Approximate values: calculated results with some random noise added.

As for substitutional Sb on the As site at the Al0.25Ga0.75As/GaAs(001) interface (incorporated dose: 1.56x10^14 at/cm2), the partition energy in Al0.25Ga0.75As relative to GaAs with approximate HSE06 comes out at about 0.08 eV.
For reference, the approximate HSE06 partition energy in In0.5Ga0.5P relative to GaAs for the Se-for-As or Se-for-P substitution at the heterointerface of In0.5Ga0.5P on (001)-oriented GaAs (incorporated dose: 1.56x10^14 at/cm2) is -0.1 eV.
The approximate r2SCAN value of the energy of transfer from bulk Si0.75Ge0.25 to bulk silicon for the Si/Si0.75Ge0.25(001) heterostructure with Sn replacing an interfacial Ge or Si atom (incorporated dose: 1.66x10^14 at/cm2) (remark: the alloy is an ordered stand-in) is about 0.0 eV.
We consider Mn in place of Al or Ga at the interface of Al0.5Ga0.5As on GaAs(001) (1.56×10¹⁴ per cm²), for which the approximate r2SCAN partition energy in Al0.5Ga0.5As relative to GaAs is 0.02 eV.
Modelling the B-for-Al or B-for-Ga substitution at the heterointerface of AlN on (0001)-oriented GaN (incorporated dose: 2.85x10^14 at/cm2) with approximate r2SCAN, one finds that the partition energy in AlN relative to GaN is about 0.1 eV.
For substitutional Se on the As site at the In0.25Ga0.75As/GaAs(001) interface (incorporated dose: 1.56x10^14 at/cm2), we find the approximate HSE06 partition energy in In0.25Ga0.75As relative to GaAs to be about -0.28 eV.
For an interstitial copper atom at the interface of In0.5Al0.5P grown on (001)-oriented In0.5Ga0.5P (incorporated dose: 1.55x10^14 at/cm2), the partition energy in In0.5Al0.5P relative to In0.5Ga0.5P at the approximate r2SCAN level of theory is -0.20 eV.
Next is substitutional Te on Ge or Si sites at the Ge/Si(110) interface (incorporated dose: 1.59x10^14 at/cm2), where approximate r2SCAN puts the transfer energy from bulk Si to bulk Ge at about -0.13 eV.
In this work, the partition energy in AlAs relative to GaAs for the Mn-for-Al or Mn-for-Ga substitution at the heterointerface of AlAs on (001)-oriented GaAs (incorporated dose: 1.56x10^14 at/cm2) at the approximate r2SCAN level is 0.2 eV.
The approximate HSE06 functional places the transfer energy from bulk Si to bulk Ge for substitutional Tl on Ge or Si sites at the Ge/Si(111) interface (incorporated dose: 1.95x10^14 at/cm2) at -0.4 eV.
Based on approximate r2SCAN, the partition energy in Al0.25Ga0.75As relative to GaAs for the Mn-for-Al or Mn-for-Ga substitution at the heterointerface of Al0.25Ga0.75As on (001)-oriented GaAs (incorporated dose: 1.56x10^14 at/cm2) is estimated at 0.0 eV.
The approximate HSE06 number for the energy of transfer from bulk Si0.25Ge0.75 to bulk germanium of Sn in place of Ge or Si at the interface of Ge on Si0.25Ge0.75(001) (1.59×10¹⁴ per cm²) (remark: the alloy is an ordered stand-in) is 0.1 eV.
For the partitioning energy (bulk Si0.5Ge0.5 minus bulk Ge) of the bromine interstitial defect at the interface formed by Si0.5Ge0.5 on the (001) face of germanium (incorporated dose: 1.55x10^14 at/cm2) (remark: the alloy is an ordered stand-in), approximate r2SCAN yields -0.06 eV.
Within the approximate r2SCAN approximation, the partitioning energy (bulk Si0.5Ge0.5 minus bulk Ge) for Al in place of Ge or Si at the interface of Si0.5Ge0.5 on Ge(001) (1.55×10¹⁴ per cm²) (remark: the alloy is an ordered stand-in) takes the value about 0.28 eV.
The partition energy in In0.5Ga0.5As relative to InP that approximate r2SCAN assigns to the Be-for-Ga or Be-for-In substitution at the heterointerface of In0.5Ga0.5As on (001)-oriented InP (incorporated dose: 1.43x10^14 at/cm2) is about -0.32 eV.
Within the approximate HSE06 approximation, the energy of transfer from bulk Si0.75Ge0.25 to bulk silicon for the Si/Si0.75Ge0.25(001) heterostructure with Al replacing an interfacial Ge or Si atom (incorporated dose: 1.66x10^14 at/cm2) (remark: the alloy is an ordered stand-in) takes the value about 0.17 eV.
Within approximate HSE06, the partitioning energy (bulk Si0.5Ge0.5 minus bulk Si) for the oxygen interstitial defect at the interface formed by Si0.5Ge0.5 on the (110) face of silicon (incorporated dose: 1.19x10^14 at/cm2) (remark: the alloy is an ordered stand-in) comes to -0.30 eV.
